Estimated by a model fitted to DFT

ML-predicted r²SCAN+rVV10 predicts that Cmcm YGe(001) on Pmc21 AlInN2(010) [wurtzite (10-10)] (remark: this method failed a lab check: work of separation) has a work of separation of 2.7 J/m². ML-predicted r²SCAN+rVV10 predicts that NbGa$_{3}$ (101) on a Ti$_{5}$Si$_{3}$ (0001) substrate has a work of separation of 3.4 J/m². ML-predicted r²SCAN+rVV10 gives LaOS (110) on a Cu$_{2}$O (111) substrate a work of separation of 1.2 J/m². ML-predicted r²SCAN+rVV10 gives Fe$_{2}$B (001) on a Ta$_{3}$Al$_{2}$C (100) substrate a work of separation of 4.4 J/m². ML-predicted r²SCAN+rVV10 gives FeAl$_{3}$Si$_{2}$ (001) on a RuSe$_{2}$ (100) substrate (remark: this method failed a lab check: work of separation) a work of separation of 2.2 J/m². ML-predicted r²SCAN+rVV10 predicts that 4H SiC(11-20) on Pca21 ZrO2(100) has a work of separation of 3.6 J/m². ML-predicted r²SCAN+rVV10 gives Tl (0001) in contact with NiGe (111) (remark: this method has passed no lab check, and failed one on pairs that react) a work of separation of 1.2 J/m². ML-predicted r²SCAN+rVV10 gives Zr$_{5}$Al$_{3}$C (0001) on a RbHoSe$_{2}$ (0001) substrate (remark: this method failed a lab check: work of separation) a work of separation of 0.9 J/m². ML-predicted r²SCAN+rVV10 gives NiTe$_{2}$ (0001) on an In (001) substrate a work of separation of 0.7 J/m². ML-predicted r²SCAN+rVV10 gives Fm-3m Co(111) on P6/mmm AlB2(10-12) a work of separation of 3.9 J/m². ML-predicted r²SCAN+rVV10 predicts that Pm-3m TiRu(110) on P-6m2 NbN(10-10) has a work of separation of 3.8 J/m². ML-predicted r²SCAN+rVV10 predicts that TiSb$_{2}$ (112) on a BaSb$_{2}$O$_{6}$ (11$\bar{2}$0) substrate (remark: this method failed a lab check: work of separation) has a work of separation of 2.5 J/m². ML-predicted r²SCAN+rVV10 gives Y$_{2}$BiO$_{2}$ (001) on a PtGe$_{2}$ (110) substrate a work of separation of 2.3 J/m². ML-predicted r²SCAN+rVV10 gives Ir (110) on a Sr$_{2}$Si (001) substrate (remark: this method failed a lab check: work of separation) a work of separation of 3.2 J/m². ML-predicted r²SCAN+rVV10 predicts that BaNb$_{4}$O$_{6}$ (001) on a Cu$_{2}$ZnGeTe$_{4}$ (001) substrate (remark: this method failed a lab check: work of separation) has a work of separation of 1.3 J/m². ML-predicted r²SCAN+rVV10 predicts that Yb (110) on a ScGe (010) substrate has a work of separation of 1.5 J/m². ML-predicted r²SCAN+rVV10 predicts that P63/mmc LiO(10-12) on P4/nmm PbClF(001) has a work of separation of 0.8 J/m². ML-predicted r²SCAN+rVV10 gives YbSi$_{2}$ (11$\bar{2}$1) on a Fe (100) substrate a work of separation of 4 J/m². ML-predicted r²SCAN+rVV10 predicts that MgAu (110) on a TiIr$_{3}$ (110) substrate has a work of separation of 3.4 J/m². ML-predicted r²SCAN+rVV10 predicts that Pm-3m LaMg(100) on P212121 BaGeO3(001) (remark: this method failed a lab check: work of separation) has a work of separation of 0.8 J/m². ML-predicted r²SCAN+rVV10 predicts that Pd$_{4}$S (001) on a V$_{3}$Sn (110) substrate has a work of separation of 5.7 J/m². ML-predicted r²SCAN+rVV10 gives Pm-3m BaNbO3(110) on Pbcn V2C(110) a work of separation of 2.8 J/m². ML-predicted r²SCAN+rVV10 predicts that Ir (111) in contact with B-ended Ta$_{2}$B (001) (remark: this method has passed no lab check, and failed one on pairs that react) has a work of separation of 5.2 J/m². ML-predicted r²SCAN+rVV10 predicts that CoAl(110) on YB-ended YB2(11−21) (aluminium diboride structure) (remark: this method has passed no lab check, and failed one on pairs that react) has a work of separation of 3.4 J/m².